cubic strontium titanate (110)/trigonal barium zincate (10-10) junction / ML-r2SCAN+rVV10 with HSE06 band edges / valence offset (film less substrate): -0.31 eV
Y₄ScCo₂Ni₅Ir₆ (space group #160) / ML-r²SCAN / shear modulus: 67 GPa
In₁₈RuMoReO₃₆ (space group #143) / ML-r²SCAN / predicted band gap: 1.29 eV
Pm-3m LaMg(111) on R-3c CaCO3(10-14) / ML-r2SCAN+rVV10 (remark: this method failed a lab check) / work of separation: 0.86 J/m²